Output of a DFT surrogate for real and hypothetical materials (not calculations).

[ML-r2SCAN] ScNbGaGe3 in C2, (130) surface: surface energy = 1.35 J/m2
[ML-r2SCAN] (210)-oriented ZrRhAs surface in Pnma: surface energy = 1.48 J/m2
[ML-RPBE] (10-11)-oriented HfTi2Se6 surface in P-31m: surface energy = 0.15 J/m2
[ML-r2SCAN] (20-21)-oriented NaBe6Sc4Se12O36 surface in P6/m: surface energy = 0.51 J/m2